Estimated by a model fitted to DFT

ML-estimated r2SCAN+rVV10 run on CdUO4 (010) (Cmmm) covered by ZrO2 (001) (P42/nmc) finished: work per unit area to separate the interface into two free surfaces = 1.48 J m-2